A fitted model's guesses for possibly hypothetical materials (not first-principles results)

V₃Al on top of a-SiO₂
functional: ML-DFT (r2SCAN)
remark: a learned potential made the glass; this method failed a lab check
Φm,eff: 3.97 eV

crystalline Ta₃HfN₄ on top of a-HfO₂
functional: ML-DFT (r2SCAN)
remark: a learned potential made the glass; this method failed a lab check
Φm,eff: 4.45 eV

BiNb on top of a-SiO₂
functional: ML-DFT (r2SCAN)
remark: a learned potential made the glass; this method failed a lab check
Φm,eff: 4.17 eV

NiTi on top of a-HfSiO₄, interfacial oxygen 2 nm⁻²
functional: ML-DFT (r2SCAN)
remark: a learned potential made the glass; this method failed a lab check
Φm,eff: 4.13 eV

crystalline ReZr on top of a-Al₂O₃, interfacial oxygen 4.5 nm⁻²
functional: ML-DFT (r2SCAN)
remark: a learned potential made the glass; this method failed a lab check
Φm,eff: 3.62 eV

crystalline Ti₃AlN₄ on top of a-ZrO₂, interfacial oxygen 4.5 nm⁻²
functional: ML-DFT (r2SCAN)
remark: a learned potential made the glass; this method failed a lab check
Φm,eff: 4.56 eV

WSi on top of a-SiO₂
functional: ML-DFT (r2SCAN)
remark: a learned potential made the glass; this method failed a lab check
Φm,eff: 4.37 eV

Al3Si on amorphous HfSiO4
functional: ML-DFT (r2SCAN)
remark: a learned potential made the glass; this method failed a lab check
Φm,eff: 3.93 eV

crystalline RuC on top of a-HfO₂
functional: ML-DFT (r2SCAN)
remark: a learned potential made the glass; this method failed a lab check
Φm,eff: 4.38 eV

AgFe on top of a-HfO₂
functional: ML-DFT (r2SCAN)
remark: a learned potential made the glass; this method failed a lab check
Φm,eff: 3.98 eV

crystalline V₃Mn on top of a-HfO₂
functional: ML-DFT (r2SCAN)
remark: a learned potential made the glass; this method failed a lab check
Φm,eff: 3.82 eV

RuSc on amorphous HfO2 with 7 O/nm² between them
functional: ML-DFT (r2SCAN)
remark: a learned potential made the glass; this method failed a lab check
Φm,eff: 3.79 eV

IrTa on amorphous SiO2
functional: ML-DFT (r2SCAN)
remark: a learned potential made the glass; this method failed a lab check
Φm,eff: 4.18 eV

AlW on top of a-ZrO₂
functional: ML-DFT (r2SCAN)
remark: a learned potential made the glass; this method failed a lab check
Φm,eff: 3.71 eV

crystalline Mo₃Ni on top of a-Al₂O₃, interfacial oxygen 2 nm⁻²
functional: ML-DFT (r2SCAN)
remark: a learned potential made the glass; this method failed a lab check
Φm,eff: 4.38 eV

crystalline Mn on top of a-HfO₂
functional: ML-DFT (r2SCAN)
remark: a learned potential made the glass; this method failed a lab check
Φm,eff: 4.15 eV